Machine-learning estimates, not calculations

We ran ML-HSE on In on Hf's site next to a vacancy of Hf in monoclinic HfO2 [P21/c] and found that its Eb (In_Hf^1- + Va_Hf^2- ⇌ (In_Hf-Va_Hf)^3-, > 0 is attractive) is 0.08 eV.